Estimates, from a fitted model

# ML-estimated highest optical phonon frequency [cm-1]; ML-estimated thermal conductivity λ [W/(m K)]
Rb2YMoH9 = 1789, 1.62
LuNdO3 = 621, 2.43
BaLiO2 = 665, 2.03
La3WCl2.55Br0.45O6 = 784, 1.46
LiTi2GaF12 = 736, 2.17
KAlSn2Se6 = 372, 0.67
Na5Te2Cl = 205, 1.46
Sr11C2N10 = 1712, 2.13
Na2Mn(SeO4)2 = 909, 1.86
ZrSnS = 295, 20.1
Al4Pd3Si = 375, 28.7
Li4ReNO4 = 1016, 2.47
K2Zn3Fe6Se12S = 337, 1.95
Nd(CoSb3)4 = 253, 3.65
Mg2Pr3Sb3Te14 = 212, 0.64
BaFe2Sb2 = 231, 1.99
Tb3Sm4Tl3Mo6O30 = 873, 2.06
RbAlH4 [No. 225] = 1826, 2.51
Cs1.88Rb0.12ReCl6 = 352, 0.67
Cu1.9208Ag0.0392S = 328, 0.86
GeP2H18Si6F4 = 2329, 1.96
RbSSnN = 727, 2.93
Sn3Nb3Hf6As5 = 272, 7.7
Fe2AsHO5 = 2024, 3.15